Machine-learning estimates, not calculations

Calculations on an oxygen self-interstitial paired with lanthanum at the hafnium position in monoclinic HfO2 (space group P21/c, no. 14) with estimated HSE yield a binding energy (positive if they attract) (between neutral defects) of 1.09 eV.
With ML-estimated HSE, we obtain for a vacant nitrogen site paired with niobium at the gallium position in GaN a binding energy (positive if they attract) (Fermi level at the conduction band's bottom) of 2 eV.
Calculations on a hydrogen interstitial paired with ruthenium at the silicon position in 4H-SiC (space group P63mc, no. 186) with ML-predicted HSE yield a binding energy (positive if they attract) (Ru_Si(+1) + H_i(-1) → Ru_Si–H_i(0)) of 1.56 eV.
With ML-predicted HSE, we obtain for interstitial Mn next to interstitial N in diamond cubic Si (space group Fd-3m) a binding energy (positive if they attract) (between neutral defects) of 2.47 eV.
Calculations on a nitrogen interstitial paired with a potassium interstitial in ordered Hf0.5Zr0.5O2 (space group Pc, no. 7) (alloy with ordered site occupancy) with ML-estimated HSE yield a binding energy (positive if they attract) (Fermi level at the host's own trapped hole's level) of -1 eV.